compound & symmetry & theory & remark & magnetization [T] \\
\hline
Hf4V4Ge8P2O3 & I4/mmm & ML-DFT-r2SCAN & - & 0.005 \\
CaCuPuSe3 & Cmcm & ML-r²SCAN+rVV10 & - & 0.379 \\
SrNdCu4 & C2/m & ML-DFT-r2SCAN & 4f moments left out & 0.020 \\
LiSbRuO$_{4}$ & #74 & ML-DFT-r2SCAN & - & 0.005 \\
UCuO$_{2}$F$_{4}$ & #2 & ML-DFT-r2SCAN & - & 0.024 \\
Ag$_{2}$Cr$_{2}$TiLi$_{4}$ & #21 & ML-DFT-r2SCAN & - & 0.005 \\
Pt$_{2}$Sn$_{3}$Cr$_{5}$Y$_{30}$ & #12 & ML-DFT-r2SCAN & - & 0.012 \\
Ru$_{4}$Mg$_{3}$ & #166 & ML-DFT-r2SCAN & - & 0.034 \\
Bi$_{2}$Co$_{4}$Al$_{2}$S$_{5}$O$_{5}$ & #61 & ML-r²SCAN+U+rVV10 & - & 0.001 \\
Ni$_{2}$MnSr & #6 & ML-DFT-r2SCAN & - & 0.013 \\
Ir$_{2}$Mg$_{3}$P$_{2}$ & #123 & ML-DFT-r2SCAN & - & 0.021 \\
Ag$_{6}$Mn$_{17}$F$_{50}$ & #159 & ML-DFT-HSE06 & - & 0.702 \\